Estimates for ideal, clean interfaces

{"formula": "I4/m Ta₄N₅(001)/P6/mmm LaZn₅(112̄1)", "xc": "estimated r2SCAN+rVV10", "work of separation (WoS) [J/m²]": 2.2}
{"formula": "I4/m Zr5Te4(110) on Amm2 KNbO3(010)", "xc": "estimated r2SCAN+rVV10", "remark": "this method failed a lab check: work of separation", "work of separation (WoS) [J/m²]": 0.97}
{"formula": "Sr(111)/K-terminated KMgF₃(001) (cubic perovskite type)", "xc": "estimated r2SCAN+rVV10", "remark": "this method failed a lab check: a work of adhesion's change between two substrates", "interfacial cleavage energy [J/m²]": 0.27}
{"formula": "P4/nmm InBi(001)/P6₃/mmc NiSb(0001)", "xc": "estimated r2SCAN+rVV10", "work of separation (WoS) [J/m²]": 2.09}
{"formula": "P4/mmm NbIr(110)/P6₃/mmc Ho(101̄0)", "xc": "estimated r2SCAN+rVV10", "work of separation (WoS) [J/m²]": 3.83}
{"formula": "I4̄ Ti₃Ge(110)/P6₃/mmc Ti(0001)", "xc": "estimated r2SCAN+rVV10", "work of separation (WoS) [J/m²]": 3.85}
{"formula": "Immm V₃B₄(001)/P6₃/mmc InGaO₃(112̄0)", "xc": "estimated r2SCAN+rVV10", "remark": "this method failed a lab check: work of separation", "work of separation (WoS) [J/m²]": 2.97}
{"formula": "Hf(0001)/Li₂CO₃(001) (zabuyelite type)", "xc": "estimated r2SCAN+rVV10", "remark": "this method failed a lab check: a work of adhesion's change between two substrates", "interfacial cleavage energy [J/m²]": 0.48}
{"formula": "I4/m Ti₄O₅(101)/Pm3̄m TmAu(100)", "xc": "estimated r2SCAN+rVV10", "work of separation (WoS) [J/m²]": 3.06}
{"formula": "Fe(110) on WSi2(110) (molybdenum disilicide structure)", "xc": "estimated r2SCAN+rVV10", "remark": "this method has passed no lab check, and failed one on pairs that react", "interfacial cleavage energy [J/m²]": 4.62}
{"formula": "Pt₃Sn(111)/BaO-terminated BaZrO₃(001) (cubic perovskite type)", "xc": "estimated r2SCAN+rVV10", "remark": "this method failed a lab check: a work of adhesion's change between two substrates", "interfacial cleavage energy [J/m²]": 0.88}
{"formula": "Fm3̄m NaF(100)/P4̄m2 CdZnTe₂(100) [zincblende (110)]", "xc": "estimated r2SCAN+rVV10", "work of separation (WoS) [J/m²]": 0.2}
{"formula": "P4/nmm InBi(001)/Pm3̄m MgPd(100)", "xc": "estimated r2SCAN+rVV10", "work of separation (WoS) [J/m²]": 2}
{"formula": "P4₂/mnm MgTa₂O₆(100)/I4/mmm Ca₄Bi₂O(001)", "xc": "estimated r2SCAN+rVV10", "work of separation (WoS) [J/m²]": 0.95}
{"formula": "V(110)/SrO(110) (rock salt type)", "xc": "estimated r2SCAN+rVV10", "remark": "this method failed a lab check: a work of adhesion's change between two substrates", "interfacial cleavage energy [J/m²]": 1.96}
{"formula": "Pm3̄m LaSn₃(110)/Pm3̄m LaCd(111)", "xc": "estimated r2SCAN+rVV10", "work of separation (WoS) [J/m²]": 2.19}